# Machine-learning estimates for known or invented materials (not first-principles results)

We ran ML-r²SCAN on RbK3S2 (P-3m1) and found that its shear modulus is 10.6 GPa.
When La3MgAl8 (R3m) is calculated with ML-r²SCAN, the shear modulus is 42.0 GPa.
When Li2BeSe2 (Ibam) is calculated with ML-r2SCAN+rVV10, the shear modulus is 24.6 GPa.
We ran ML-r2SCAN+U on ordered LaGe0.5Si0.5O3 (Pmma, No. 51) and found that its shear modulus is 45.9 GPa.
When RbCuS (Pnma) is calculated with ML-r2SCAN+rVV10, the shear modulus is 5.7 GPa.
We ran ML-GGA-PBEsol on AuNb3ZrHfSr3 (P2_1/m, No. 11) and found that its shear modulus is 17.9 GPa.
When Sc4SiTe4 (R-3m, No. 166) is calculated with ML-r²SCAN, the shear modulus is 22.3 GPa.
We ran ML-r²SCAN on Hg4Li6Cs (P-6m2, No. 187) and found that its shear modulus is 7.5 GPa.
When Al4Au6Ba (P1, No. 1) is calculated with ML-r²SCAN, the shear modulus is 27.9 GPa.
We ran ML-r2SCAN+rVV10 on Ga4V5Mn2NaS16 (P-1, No. 2) and found that its shear modulus is 29.4 GPa.
We ran ML-r²SCAN on CuYSe3 (Pnma, No. 62) and found that its shear modulus is 26.8 GPa.
We ran ML-r²SCAN on TbBCS (Cmce, No. 64) and found that its shear modulus is 79 GPa.